Surrogate-model predictions for materials that may not exist (not first-principles results).

When HfO₆Sr₂W in P2₁/c, no. 14 is calculated with ML-r²SCAN+U, the elastic constant (C66) is 106.0 GPa. When As₄BaS₁₄Ti₂ in C2/c, no. 15 is calculated with ML-r²SCAN+U, the elastic constant (C66) is 10.4 GPa. We ran ML-r²SCAN+rVV10 on Bi₃In₂O₁₂Y₃ in P4̄2m, no. 111 and found that its elastic constant (C66) is 57.5 GPa. We ran ML-r²SCAN on Cu₇Sc₂SrYZn₇ in I4/mmm, no. 139 and found that its elastic constant (C66) is 33.5 GPa. We ran ML-r²SCAN on Ti(C2O4)(OH)2 in C2/c and found that its elastic constant (C66) is 21.1 GPa. When Ca₃Pd₃Sc₂Sr₂Ti₁₀ in P4/mmm, no. 123 is calculated with ML-r²SCAN, the elastic constant (C66) is 30.6 GPa. We ran ML-r²SCAN+rVV10 on AgGa₅S₈ in P4̄2m, no. 111 and found that its elastic constant (C66) is 42.1 GPa. We ran ML-r²SCAN+rVV10 on H₆N₁₀OSi₅ in P1̄, no. 2 and found that its elastic constant (C66) is 52.3 GPa. When C₆H₈O₄ in P1̄, no. 2 is calculated with ML-r²SCAN+rVV10, the elastic constant (C66) is 8.2 GPa. We ran ML-r²SCAN on Fe₂Nb₈Si₃Ta₃ in I4̄2m, no. 121 and found that its elastic constant (C66) is 89.1 GPa. We ran ML-r²SCAN on CaGaSr₂Zr in P4/mmm, no. 123 and found that its elastic constant (C66) is 17.7 GPa. We ran ML-r²SCAN+rVV10 on C₁₂H₁₃IO₂ in C2, no. 5 and found that its elastic constant (C66) is 4.9 GPa. We ran ML-r²SCAN+rVV10 on AgAlSTe in Cc, no. 9 and found that its elastic constant (C66) is 17.0 GPa. We ran ML-r²SCAN on As₄Rh₄ScZr₂ in Pm, no. 6 and found that its elastic constant (C66) is 71.6 GPa. When Si₁₁Ta₈ in Imm2, no. 44 is calculated with ML-r²SCAN, the elastic constant (C66) is 154.8 GPa. We ran ML-r²SCAN on RuTi₈V₃ in P4/mmm, no. 123 and found that its elastic constant (C66) is 42.9 GPa. When CoCuHg₂N in P4/mmm, no. 123 is calculated with ML-r²SCAN, the elastic constant (C66) is 30.5 GPa. We ran ML-r²SCAN on CuIn₆Sr in P4/mmm, no. 123 and found that its elastic constant (C66) is 20.9 GPa. When Ga2Cu2ThSe5 in C2/m is calculated with ML-r²SCAN+rVV10, the elastic constant (C66) is 24.4 GPa. When Ga₆Hf₃Nb₂ in Pmmn, no. 59 is calculated with ML-r²SCAN, the elastic constant (C66) is 94.5 GPa. We ran ML-r²SCAN on NbPdW₆ in Cmmm, no. 65 and found that its elastic constant (C66) is 121.2 GPa. When Ag₉Ta₂Zn in P4/mmm, no. 123 is calculated with ML-r²SCAN, the elastic constant (C66) is 44.9 GPa. When FeNiO₆ThZn in Cm, no. 8 is calculated with ML-r²SCAN+U, the elastic constant (C66) is 59.5 GPa. When In₂PdZr in Cmcm, no. 63 is calculated with ML-r²SCAN, the elastic constant (C66) is 31.3 GPa.